Surrogate-model predictions

| crystal | space group | system | functional | remark | result |
|---|---|---|---|---|---|
| zinc-blende GaAs | F-43m | Fe on Ga's site next to interstitial H | ML-estimated HSE06 | - | pair binding energy for a Fermi level at the conduction band's bottom 0.06 eV |
| silicon | - | substitutional Ga on the Si sublattice diffusing with a Si vacancy, q = -2 | surrogate r2SCAN | - | diffusion barrier 1.18 eV |
| MgO | Fm-3m | C_O-N_i pair | ML-predicted HSE06 | shallow levels aren't counted | +3/+1 level below the conduction band minimum 4.28 eV |
| zinc-blende GaSb | - | Sn-on-Ga substitution immediately neighbouring N at an interstitial site | ML-estimated HSE06 | - | charge-conserving binding energy for Sn_Ga(+1) + N_i(-1) → Sn_Ga–N_i(0) 0.43 eV |